formula, theory, remark, formation energy [eV/atom]
amorphous SiO2-B2O3-MgO-Al2O3 (molar ratio 86.5:6.5:5.4:1.6), ML-r2SCAN+rVV10, a learned potential made the glass, -2.9
amorphous Ni72Mo22Ta6, ML-r2SCAN, a learned potential made the glass, 0.1
"amorphous ZnO–In2O3–GeO2–SiO2 (59.1 mol% ZnO, 25.8 mol% In2O3, 7.5 mol% GeO2, 7.5 mol% SiO2)", ML-r2SCAN+rVV10, a learned potential made the glass, -1.8
amorphous H55Zr45 (ρ = 2.001 g/cm³), ML-r2SCAN+rVV10, a learned potential made the glass, -0.6
amorphous Mg70Ni22Si8, ML-r2SCAN, a learned potential made the glass, -0.1
amorphous Hf76Co24 oxide, ML-r2SCAN+rVV10, a learned potential made the glass, -3.4
amorphous Al66Si34, ML-r2SCAN+rVV10, a learned potential made the glass, 0.1
amorphous Si36Ag10S54, ML-r2SCAN+rVV10, a learned potential made the glass, -0.4
"amorphous SiO2–HfO2–WO3–Nb2O5 (39.1 mol% SiO2, 32.6 mol% HfO2, 19.6 mol% WO3, 8.7 mol% Nb2O5)", ML-r2SCAN+rVV10, a learned potential made the glass, -3.0
amorphous Ca75As21La4, ML-r2SCAN+rVV10, a learned potential made the glass, -0.5
amorphous N52B35H9Ga4 (ρ = 2.497 g/cm³), ML-r2SCAN+rVV10, a learned potential made the glass, -0.9
"amorphous Y2O3–MgO (50.4 mol% Y2O3, 49.6 mol% MgO)", ML-r2SCAN+rVV10, a learned potential made the glass, -3.5
amorphous Si70Se17Te13, ML-r2SCAN+rVV10, a learned potential made the glass, 0.0
amorphous Fe81W10Si9, ML-r2SCAN, a learned potential made the glass, 0.1
amorphous Ta0.59Ga0.41O0.31N1.18, ML-r2SCAN+rVV10, a learned potential made the glass, -1.4
amorphous C65H18Ni17 (ρ = 2.835 g/cm³), ML-r2SCAN+rVV10, a learned potential made the glass, 0.4
amorphous Al56Ta40Si4 oxide, ML-r2SCAN+rVV10, a learned potential made the glass, -3.1
amorphous Ba0.72Lu0.28O0.76N0.25, ML-r2SCAN+rVV10, a learned potential made the glass, -2.5
amorphous Ta43Ni35Nb22, ML-r2SCAN, a learned potential made the glass, 0.0
amorphous Nb45Ti27Si23Ge5 oxide, ML-r2SCAN+rVV10, a learned potential made the glass, -2.9
"amorphous SrO–Nb2O5 (84.4 mol% SrO, 15.6 mol% Nb2O5)", ML-r2SCAN+rVV10, a learned potential made the glass, -3.1
amorphous In54Te33Si13, ML-r2SCAN+rVV10, a learned potential made the glass, -0.1
"amorphous Al2O3–TiO2–HfO2–ZrO2 (27.4 mol% Al2O3, 36.9 mol% TiO2, 24.2 mol% HfO2, 11.5 mol% ZrO2)", ML-r2SCAN+rVV10, a learned potential made the glass, -3.4
amorphous Al72Ti28 oxide, ML-r2SCAN+rVV10, a learned potential made the glass, -3.3
amorphous Al0.6Si0.4O0.7N0.67, ML-r2SCAN+rVV10, a learned potential made the glass, -2.1
amorphous Cr51Pt36La13 oxynitride with 20% N, ML-r2SCAN+rVV10, a learned potential made the glass, -1.9
amorphous Pt46H21C21Ta12 at 2.240 g/cm³, ML-r2SCAN+rVV10, a learned potential made the glass, -0.1
amorphous Si67Cr26H7 (ρ = 2.265 g/cm³), ML-r2SCAN+rVV10, a learned potential made the glass, 0.2
amorphous Zn51Zr32N17 oxide, ML-r2SCAN+rVV10, a learned potential made the glass, -2.5
amorphous Si0.87Y0.13O0.67N0.85, ML-r2SCAN+rVV10, a learned potential made the glass, -1.9
"a-SiZnOxNy (Si:Zn = 73:27, O:N = 92:8)", ML-r2SCAN+rVV10, a learned potential made the glass, -2.5
amorphous Ge8Te59Ag33, ML-r2SCAN+rVV10, a learned potential made the glass, 0.0